Compound & Theory & Remark & Electron barrier height [eV] \\
\hline
1L molybdenum ditelluride/Ti$_2$CCl$_2$ interface & ML-r2SCAN+rVV10 with HSE06 band edges & this method failed a lab check & 1.0 \\